Machine-learning estimates, not calculations

4H-carborundum in P6₃mc, tantalum interstitial migration, +2 charge state; ML-DFT (r2SCAN); migration barrier: 2.24 eV
gallium mononitride (GaN), Zr_Ga–Fe_Ga pair; surrogate hybrid DFT (HSE06); complex binding energy (neutral pair from neutral constituents, energy cost of separating the pair): 1.15 eV
α-SnO in P4/nmm, La on Sn's site next to interstitial Mn; ML-estimated hybrid DFT (HSE06) (remark: shallow levels aren't counted); (+2/+1) defect level above the top of the valence band: 0.26 eV
magnesium monoxide (MgO), lutetium interstitial migration, +3 charge state; estimated DFT (r2SCAN); migration barrier: 3.59 eV
α-aluminium oxide, N_O–Ga_Al pair; surrogate hybrid DFT (HSE06); complex binding energy (n-type limit, EF = Ec, energy cost of separating the pair): -0.87 eV
GaP in F-43m, Hf migration by the vacancy mechanism, zinc-blende, on Ga's site, paired with a vacancy of Ga, charge -2; ML-DFT (r2SCAN); migration barrier: 2.11 eV
quartz-type germanium oxide, Ga_Ge–F_O pair; ML-predicted hybrid DFT (HSE06); complex binding energy (F_O⁺¹ + Ga_Ge⁰ → (F_O–Ga_Ge)⁺¹, energy cost of separating the pair): 0.81 eV
zircon-type hafnium(IV) silicate, Coᵢ–P_Si pair; surrogate hybrid DFT (HSE06) (remark: shallow levels aren't counted); (-2/-4) defect level above the top of the valence band: 6.39 eV
elemental silicon (Si), Liᵢ–Cuᵢ pair; ML-predicted hybrid DFT (HSE06) (remark: shallow levels aren't counted); (+2/+1) defect level above the top of the valence band: 0.6 eV
hafnium zirconate (HfZrO₄) in Pc, W_Hf–Ti_Hf pair, ordered alloy phase; estimated hybrid DFT (HSE06) (remark: shallow levels aren't counted); (+1/0) defect level above the top of the valence band: 3.48 eV
monoclinic hafnium dioxide in P2₁/c, tellurium interstitial migration, +2 charge state; ML-DFT (r2SCAN); migration barrier: 2.52 eV
aluminium nitride (AlN), arsenic interstitial migration, +1 charge state; ML-hybrid DFT (HSE06); migration barrier: 1.27 eV
c-boron nitride, Mn_B–Cd_B pair; ML-hybrid DFT (HSE06); complex binding energy (neutral pair from neutral constituents, energy cost of separating the pair): 1.94 eV
bixbyite indium sesquioxide in Ia3̄, Si_In–Be_In pair; ML-hybrid DFT (HSE06); complex binding energy (EF = Ev + Eg/2, energy cost of separating the pair): 0.64 eV
sinoite (disilicon dinitride oxide), Cuᵢ–Sc_Si pair; ML-predicted hybrid DFT (HSE06); complex binding energy (Sc_Si⁻¹ + Cuᵢ⁻¹ → (Sc_Si–Cuᵢ)⁻², energy cost of separating the pair): -0.04 eV
gallium monoarsenide (GaAs), migration of the Mn_Ga–V_Ga pair, -4 charge state; ML-estimated DFT (r2SCAN); migration barrier: 1.97 eV